Task: estimate the ML-r2SCAN and r2SCAN+rVV10 result for Er3Si4Cl13O33 (space group P21, No. 4).
Answer: high-frequency dielectric constant ε_∞ 2.71

Task: estimate the ML-r²SCAN result for MgBeSe2 (space group P6/mmm, No. 191).
Answer: r2SCAN-calculated ε_inf 5.93

Task: estimate the ML-r2SCAN and r2SCAN+rVV10 result for IOF3 (space group P212121, No. 19).
Answer: high-frequency dielectric constant ε_∞ 3.05

Q: What does ML-HSE06 give for MgBeS2 (space group I-42d)?
A: The high-frequency dielectric constant ε_∞ is 4.34.

Task: estimate the ML-r2SCANh result for Bi2CdO4 (space group Cmmm, No. 65).
Answer: high-frequency dielectric constant ε_∞ 5.03

Task: estimate the ML-r2SCAN0 result for Cs2YMgPbF11 (space group P21/c, No. 14).
Answer: high-frequency dielectric constant ε_∞ 2.08

Q: What does ML-r2SCAN+U+rVV10 and HSE06 give for KCrF3 (space group I4/mcm)?
A: The high-frequency dielectric constant ε_∞ is 2.26.

Task: estimate the ML-r²SCAN result for Li3La8CuMn4O24 (space group P-1, No. 2).
Answer: r2SCAN-calculated ε_inf 6.36

Task: estimate the ML-HSE06 result for SrVO3F (space group P21/c, No. 14).
Answer: high-frequency dielectric constant ε_∞ 3.24

Q: What does ML-r²SCAN give for Al4In16Ga4SbAs22P (space group P1)?
A: The high-frequency dielectric constant ε_∞ is 11.7.

Q: What does ML-HSE06 give for LaAgSe2 (space group Cc, No. 9)?
A: The high-frequency dielectric constant ε_∞ is 7.46.

Task: estimate the ML-HSE06, on the structure from r2SCAN result for Na3WN3 (space group Cc).
Answer: HSE06 electronic dielectric constant 4.04

Task: estimate the ML-HSE06 result for Fr2NaRhF6 (space group P1).
Answer: high-frequency dielectric constant ε_∞ 2.41

Q: What does ML-HSE06 give for La2Ag2O2TeSe (space group P4mm, No. 99)?
A: The high-frequency dielectric constant ε_∞ is 6.76.

Q: What does ML-HSE06 give for pyrite-type MgF2?
A: The high-frequency dielectric constant ε_∞ is 2.03.

Task: estimate the ML-HSE06 result for La12OCl34 (space group Pm, No. 6).
Answer: high-frequency dielectric constant ε_∞ 3.49